Machine-learning estimates, not calculations

According to ML-predicted HSE, Fe_i–N_O in hexagonal lanthana in P-3m1 (remark: shallow levels aren't counted) has a (-/3-) charge transition level above the VBM of 5.23 eV. According to surrogate HSE, Mn_Zn–Ag_In in IGZO in P2/m (chemically ordered alloy) (remark: shallow levels aren't counted) has a (+/0) charge transition level above the VBM of 0.74 eV. At the estimated r²SCAN level, migration of the Fe interstitial in corundum aluminum oxide (singly positive) shows a migration barrier of 2.74 eV. According to estimated HSE, Cu_i–Sn_Ga in beta-gallium(III) oxide in C2/m has an Eb (positive means attraction) for (Sn_Ga-Cu_i)^{2+} formed from Sn_Ga^{+} + Cu_i^{+} of -0.37 eV. According to ML-predicted HSE, As on O's site next to a vacancy of Zn in wurtzite ZnO in P63mc has an Eb (positive means attraction) for neutral defects of 3.83 eV. At the surrogate HSE level, Ni_i–Ti_Si in 4H-silicon carbide in P6_3mc shows an Eb (positive means attraction) for (Ti_Si-Ni_i)^{0} formed from Ti_Si^{0} + Ni_i^{0} of 0.55 eV. At the ML-HSE level, Ta_Hf–Lu_Hf in hafnia in Pca2_1 shows an Eb (positive means attraction) for (Lu_Hf-Ta_Hf)^{5-} formed from Lu_Hf^{-} + Ta_Hf^{4-} of -0.39 eV. According to estimated HSE, Li on Ti's site next to interstitial N in rutile TiO2 in P42/mnm has an Eb (positive means attraction) for neutral defects of 3.43 eV.